amorphous Al0.9Ba0.1O1.45/ML WS2 gate stack / ML-r2SCAN with hybrid band edges (remark: a learned potential made the glass; this method failed a lab check) / conduction band step from WS2 to Al0.9Ba0.1O1.45 2.28 eV
a-Y0.61B0.22Ge0.17O1.585 / ML-r2SCAN+rVV10 (remark: a learned potential made the glass) / formation energy E_f -3.24 eV atom⁻¹
ZnBe3Se4 [Pmn21], Cr on Be's site / an ML model of the study of a defect (r2SCAN+rVV10, against HSE06's band edges, with one trapped carrier's self-interaction removed) (remark: further charges may be stable) / defect formation energy E_f (EF at midgap, most favorable chemical potentials) 1.06 eV
orthorhombic Sc3TaO7 [Amm2, #38], (001) face / ML-r²SCAN / ionization potential (IP) 6.34 eV
ZrRu2 on β-Ga2O3(100) / ML-r2SCAN with HSE06 band edges (remark: this method failed a lab check) / Schottky barrier Φn 0.24 eV
rhombohedral AgBi2TeS3 [R-3m, #166] / ML-r2SCAN+rVV10 / αV/3 at 300 K 13.5 10⁻⁶/K
tetragonal Hf4Ta2Re2Si6Au [P4mm, #99] / ML-r²SCAN / ħω_p 3.07 eV
K2Sr3Ag3P5 [P21], neutral Ag vacancy, Ag-rich / ML-r2SCAN+rVV10 / formation enthalpy 0.65 eV
K0.5Na0.5Ta0.5Sb0.5O3/KTaO3 heterojunction on a (001) BiSc0.75In0.25O3 substrate / an ML model of a dielectric-dependent hybrid + spin-orbit coupling (remark: this method failed a lab check) / conduction band step from K0.5Na0.5Ta0.5Sb0.5O3 to KTaO3 -0.92 eV
amorphous Ge39In31Sn30 oxide / ML-r2SCAN+rVV10 (remark: a learned potential made the glass) / E 98 GPa
tetragonal Ag16CdGa8Al7Te32 [I-4, #82] / ML-r2SCAN+rVV10 / compression modulus 47.5 GPa
hexagonal NiGd3O6 [P6_3/mmc, #194] / ML-HSE06 / estimated band gap 1.92 eV
amorphous Si45Al40Co15 oxide / ML-r2SCAN+rVV10 (remark: a learned potential made the glass) / material density 2.85 g/cm³
bcc elemental chromium, Mn in dilute solid solution / ML-r²SCAN / solution energy E_sol (elemental solute reference) 0.26 eV
hexagonal Hf3S2 [P6_3/mmc, #194], (10-10) face / ML-r2SCAN+rVV10 / specific surface energy 2.09 J/m^2
hexagonal hafnium metal [P6_3/mmc, #194], Te in dilute solid solution / ML-r²SCAN / solution energy E_sol (elemental solute reference) -0.29 eV
a-Al0.45Y0.29Si0.15Sc0.11O1.575 / ML-r²SCAN (remark: a learned potential made the glass) / energy of formation -3.37 eV atom⁻¹
perovskite PrScO3(100)/tetragonal HfO2(001) heterointerface, lattice match 2 / ML-r2SCAN+rVV10 with HSE06 band edges (remark: 4f levels left out) / valence band step from HfO2 to PrScO3 0.55 eV
Ti(Te) alloy at 500 K / ML-r²SCAN / Gibbs free energy of grain boundary segregation -0.46 eV
BAs(001) covered by VPd2 / ML-r2SCAN with HSE06 band edges (remark: this method failed a lab check) / Schottky barrier Φn 1.36 eV
tetragonal Ba8Zn4Cu2AgPd2Rh2 [P4mm, #99] / ML-r2SCAN+rVV10 / ħω_p 2.49 eV
trigonal HgIn4P4S [P3, #143] / ML-r2SCAN+rVV10 / electron band mass 0.082 mₑ
amorphous Al5Pb66Y18Zr11 alloy / ML-r²SCAN (remark: a learned potential made the glass; the modulus is about 15% above a fully relaxed glass's) / E 41.3 GPa
orthorhombic scandium orthoarsenate [Cmcm, #63], As antisite on the Sc site (As_{Sc}) / ML-r2SCAN with HSE06 band edges (remark: further charges may be stable) / (0/+) charge transition level above the VBM 1.68 eV
cubic Mg3CdTe4 [P-43m, #215] / ML-r2SCAN+rVV10 (remark: without LO-TO splitting) / highest phonon wavenumber at q = 0 (without LO–TO splitting) 268 cm-1
ScB [Fm-3m], (111) surface / ML-r²SCAN / specific surface energy 1.45 J/m^2
ML phosphorene/Rh(111) / ML-r2SCAN+rVV10 with HSE06 band edges (remark: this method failed a lab check) / Schottky barrier Φn 0.48 eV
tetragonal ammonium bromide [P4/nmm, #129] / ML-r²SCAN / static relative permittivity 6.9
orthorhombic Mg2ZrO4 [Pbam, #55], Cl dopant on an O site (Cl_{O}), in the growth regime where the defect forms most readily / ML-r2SCAN with HSE06 band edges (remark: further charges may be stable) / defect formation energy at mid-gap 0.48 eV
AlSb/AlGaSb (43.75% Al) heterojunction on a (001) In0.875Al0.125As substrate / ML-HSE06 + spin-orbit coupling (remark: this method failed a lab check) / valence band step from Al0.4375Ga0.5625Sb to AlSb -0.26 eV
a-SiO2/a-HfO2 heterostructure with a ternary oxide interlayer of 50 cation% Eu and 50 cation% Mo / ML-r²SCAN (remark: a learned potential made the glass; this method failed a lab check; the HfO2 is largely crystalline) / shift in threshold voltage -0.309 V
BaSr7Si8Ag16Se32 [Pccn], (101) surface, from the bulk band edges / ML-r2SCAN+rVV10 / ionization potential (IP) 5.05 eV